ML estimates for real and hypothetical materials (not calculations).

Am1 Br1 H2 O2 (Pnma) was studied in ML-r2SCAN, where its bulk modulus equals 45.2 GPa.

Within ML-r2SCAN, G-Pr$_2$Si$_2$O$_7$ is found to have a bulk modulus of 109 GPa.

Ta6CN2 (C2/m) was studied in ML-r2SCAN, where its bulk modulus equals 289 GPa.

Au4 O1 Zn6 (P$\bar{6}$m2) was studied in ML-r2SCAN, where its bulk modulus equals 119 GPa.

Within ML-r²SCAN+rVV10, Co4 Pt4 Sc3 Sn2 Ta3 (P2/m) is found to have a bulk modulus of 171 GPa.

La3 N1 Te1 (P6$_3$/mmc) was studied in ML-r²SCAN+rVV10, where its bulk modulus equals 60 GPa.

Ca4 La5 (Cmce) was studied in ML-r2SCAN, where its bulk modulus equals 20.0 GPa.

Within ML-r²SCAN+rVV10, Mg1 P6 Pb1 (I4/m) is found to have a bulk modulus of 44.3 GPa.

Within ML-r2SCAN, Ag8 Ba2 Mo6 Sr1 Zn4 (I4/mmm) is found to have a bulk modulus of 73 GPa.

H36C27S2O4 (P21/m) was studied in ML-r²SCAN+rVV10, where its bulk modulus equals 11.8 GPa.

Within ML-r2SCAN, Cu2 Ru12 Ta1 Zn19 (P$\bar{4}$) is found to have a bulk modulus of 171 GPa.

Within ML-r2SCAN, Al1 Ir1 Ta1 (Pnma) is found to have a bulk modulus of 232 GPa.

Within ML-r2SCAN, Ag2 Al2 Ta1 Ti1 (P2$_1$/m) is found to have a bulk modulus of 127 GPa.

Ag3 Mg3 Nb1 P2 Sb3 Ti2 (P1) was studied in ML-r2SCAN, where its bulk modulus equals 84 GPa.

Within ML-r2SCAN, YRhGaSb3 (P1) is found to have a bulk modulus of 77 GPa.

B14 La3 Sc1 Tb3 Ti1 (I$\bar{4}$m2) was studied in ML-r2SCAN, where its bulk modulus equals 131 GPa.

NaNi2AlO6 (P2/m) was studied in ML-r²SCAN+U, where its bulk modulus equals 81 GPa.

Ba2Ta4AsP3O22 (R-3m) was studied in ML-r2SCAN, where its bulk modulus equals 103 GPa.

Ir2 Mn1 Sn1 (P4/mmm) was studied in ML-r2SCAN, where its bulk modulus equals 212 GPa.

Mg5 P1 Sc1 Ti6 (Pmmn) was studied in ML-r2SCAN, where its bulk modulus equals 68 GPa.

Ba1 Ga1 Rh1 Zn2 (P4/mmm) was studied in ML-r2SCAN, where its bulk modulus equals 72 GPa.

Zn2WRh2 (P4/mbm) was studied in ML-r²SCAN+rVV10, where its bulk modulus equals 216 GPa.

Within ML-r2SCAN, C2 Cu1 Ge24 Sc1 Ta13 (P$\bar{4}$) is found to have a bulk modulus of 165 GPa.

Mg2 Os2 Sr1 Ta1 (P2$_1$) was studied in ML-r2SCAN, where its bulk modulus equals 87 GPa.